Output of a DFT surrogate for materials that may not exist (not simulated directly).

PdCo2Ir9 (space group P4mm) was studied in ML-r²SCAN, where its density ρ equals 19.5 g cm⁻³. monoclinic InTaRu3 (space group #8) was studied in ML-r²SCAN, where its density ρ equals 12.9 g cm⁻³. Within ML-r²SCAN, trigonal MgTa9MoGa (space group #158) is found to have a density ρ of 14.3 g cm⁻³. Within ML-r²SCAN, tetragonal Sm16AsTe15 (space group #123) is found to have a density ρ of 7.43 g cm⁻³. Within ML-r²SCAN, orthorhombic Ti3CoSn3 (space group #63) is found to have a density ρ of 7.08 g cm⁻³. Within ML-r2SCAN+rVV10, tetragonal LiBaKTe2 (space group #119) is found to have a density ρ of 4.15 g cm⁻³. orthorhombic Ca9Hf4Zr8Ag9 (space group #25) was studied in ML-r²SCAN, where its density ρ equals 6.19 g cm⁻³. Within ML-r²SCAN, rhombohedral Ra4RuO6 (space group #167) is found to have a density ρ of 8.70 g cm⁻³. Within ML-r2SCAN+rVV10, Ba2MgSbAs (space group Cmc21) is found to have a density ρ of 4.78 g cm⁻³. Within ML-r²SCAN, Ta2NiOs3Rh2 (space group P4mm) is found to have a density ρ of 17.2 g cm⁻³. Within ML-r2SCAN+rVV10, monoclinic Y9Sb3Se6O5 (space group #10) is found to have a density ρ of 5.55 g cm⁻³. Na6Si2S7 (space group C2/c) was studied in ML-r²SCAN, where its density ρ equals 2.07 g cm⁻³. Within ML-r²SCAN, Dy2O2(SnN2) (space group Fmmm) is found to have a density ρ of 8.65 g cm⁻³. rhombohedral ordered Sr0.25Ca0.75Mg2 (space group #160) was studied in ML-r²SCAN, where its density ρ equals 1.92 g cm⁻³. monoclinic O15H11Br2N3Zn (space group #15) was studied in ML-r2SCAN+rVV10, where its density ρ equals 2.68 g cm⁻³. Within ML-r²SCAN, tetragonal Na2HfPtO5 (space group #129) is found to have a density ρ of 7.38 g cm⁻³.